Properties predicted by machine learning for possibly hypothetical materials (not first-principles results):

1. a-Sn17Ge31Se52 (at.%): ML-r2SCAN (remark: a learned potential made the glass) static dielectric constant 26.4
2. amorphous B66Si17Al10Mo7 oxide: ML-r2SCAN (remark: a learned potential made the glass) static dielectric constant 4.22
3. amorphous Si36Al33P24Li7 oxide: ML-r2SCAN (remark: a learned potential made the glass) static dielectric constant 4.82
4. amorphous Ge10Si66Te24: ML-r2SCAN (remark: a learned potential made the glass) static dielectric constant 15.2
5. amorphous Y51La49 oxide: ML-r2SCAN (remark: a learned potential made the glass) static dielectric constant 22.1
6. amorphous Pt72Hf18Al10 oxide: ML-r2SCAN (remark: a learned potential made the glass) static dielectric constant 13.5
7. a-Ca52Nb17H31 (at.%, mass density 2.986 g cm⁻³): ML-r2SCAN (remark: a learned potential made the glass) static dielectric constant 15.0
8. a-P78O9H13 (at.%, mass density 2.196 g cm⁻³): ML-r2SCAN (remark: a learned potential made the glass) static dielectric constant 12.3
9. a-(Bi2O3)0.94(La2O3)0.06: ML-r2SCAN (remark: a learned potential made the glass) static dielectric constant 24.8
10. a-Ga0.62Sc0.23Hf0.15O0.63N0.63: ML-r2SCAN (remark: a learned potential made the glass) static dielectric constant 17.2
11. a-(ZrO2)0.757(SiO2)0.162(Ta2O5)0.065(Y2O3)0.016: ML-r2SCAN (remark: a learned potential made the glass) static dielectric constant 19.2
12. a-(Al2O3)0.605(SiO2)0.319(La2O3)0.076: ML-r2SCAN (remark: a learned potential made the glass) static dielectric constant 9.1
13. a-HfO0.781N0.813: ML-r2SCAN (remark: a learned potential made the glass) static dielectric constant 25.3
14. a-(ZnO)0.45(GeO2)0.28(SiO2)0.27: ML-r2SCAN (remark: a learned potential made the glass) static dielectric constant 8.4
15. a-(Ta2O5)0.424(Al2O3)0.176(SiO2)0.208(TiO2)0.192: ML-r2SCAN (remark: a learned potential made the glass) static dielectric constant 13.3
16. a-(SiO2)0.52(BaO)0.28(ZrO2)0.2: ML-r2SCAN (remark: a learned potential made the glass) static dielectric constant 10.2
17. amorphous Hf-Sr-Zr-Al-O (cation ratio Hf:Sr:Zr:Al = 44:26:27:3): ML-r2SCAN (remark: a learned potential made the glass) static dielectric constant 17.5
18. a-Si0.61Al0.39O0.705N0.734: ML-r2SCAN (remark: a learned potential made the glass) static dielectric constant 7.9
19. a-La0.59Y0.41O0.719N0.521: ML-r2SCAN (remark: a learned potential made the glass) static dielectric constant 25.8
20. amorphous Si68Nb26P6 oxide: ML-r2SCAN (remark: a learned potential made the glass) static dielectric constant 6.08
21. a-Ge17Sb13Se70 (at.%): ML-r2SCAN (remark: a learned potential made the glass) static dielectric constant 11.8
22. a-(HfO2)0.541(ZnO)0.354(Nb2O5)0.105: ML-r2SCAN (remark: a learned potential made the glass) static dielectric constant 19.4
23. a-(CaO)0.61(HfO2)0.2(TiO2)0.19: ML-r2SCAN (remark: a learned potential made the glass) static dielectric constant 16.0
24. amorphous Hf59Zr24N17 oxide: ML-r2SCAN (remark: a learned potential made the glass) static dielectric constant 19.8
25. a-(Sc2O3)0.53(Nb2O5)0.47: ML-r2SCAN (remark: a learned potential made the glass) static dielectric constant 23.0
26. amorphous Lu56Co44 oxide: ML-r2SCAN (remark: a learned potential made the glass) static dielectric constant 15.5
27. a-Ta18Te7S75 (at.%): ML-r2SCAN (remark: a learned potential made the glass) static dielectric constant 11.4
28. amorphous Si62Al38 oxynitride with 31% N: ML-r2SCAN (remark: a learned potential made the glass) static dielectric constant 6.91
29. amorphous Sc84N16 at 2.373 g/cm³: ML-r2SCAN (remark: a learned potential made the glass) static dielectric constant 15.9
30. a-(In2O3)0.399(SiO2)0.28(SnO2)0.168(WO3)0.154: ML-r2SCAN (remark: a learned potential made the glass) static dielectric constant 13.1
31. amorphous Si65Ca35 oxide: ML-r2SCAN (remark: a learned potential made the glass) static dielectric constant 7.09
32. a-(SnO2)0.709(ZnO)0.127(Al2O3)0.058(HfO2)0.106: ML-r2SCAN (remark: a learned potential made the glass) static dielectric constant 14.6